Calculated results with some random noise added

* polar orthorhombic HfO2, C on O's site next to Y on Hf's site: approximate HSE06 transition level below conduction band (0/-1) 2.37 eV